A fitted model's guesses (not calculations):

Calculations on the 1L-α-In2Se3 (octahedral In down)/IrO2(110) interface with ML-r²SCAN+rVV10 yield a work of separation without relaxation of 0.96 J/m2.
Calculations on the 1L-SnS2/AuAl2(111) interface with ML-r²SCAN+rVV10 yield a work of separation without relaxation of 3.06 J/m2.
With ML-r²SCAN+rVV10, we obtain for the 1L-SnO/TaN(100) interface a work of separation without relaxation of 1.64 J/m2.
With ML-r²SCAN+rVV10, we obtain for monolayer PdS2 on TiN(100) a work of separation without relaxation of 1.14 J/m2.